Properties predicted by machine learning for real and hypothetical materials:

When CrLaCaGeO6 [Pc, No. 7] is calculated with ML-r2SCAN+U and HSE06, the static dielectric constant is 19.1.
We ran ML-r2SCAN+rVV10 on a learned potential's paths on Cd vacancy migration in CdCs3Te3 [C2/m, No. 12] (ion charge: 2, path: the easiest) and found that its migration barrier is 1.11 eV.
When PdCu9FeSc15 [Pmma, No. 51] is calculated with ML-DFT-r2SCAN, the phonon-limited resistivity at 300 K is 89 μΩ cm.
When the GaN (0001)/V2B3 interface is calculated with ML-DFT-r2SCAN, the interface energy is 2.25 J/m².
When glassy SiO2-SrO-B2O3 (molar ratio 57.7:39.2:3.1) is calculated with ML-DFT-r2SCAN (remark: a learned potential made the glass), the static dielectric constant is 7.8.
When NbZrN2 [I41/amd, No. 141] is calculated with ML-DFT-r2SCAN, the estimated band gap is 0.00 eV.
We ran ML-DFT-r2SCAN on Al22GdO34 [P-1, No. 2] and found that its estimated band gap is 0.38 eV.
When 1L TiS3 on a NbN (100) electrode is calculated with ML-r2SCAN+rVV10, the unrelaxed work of separation is 2.42 J/m².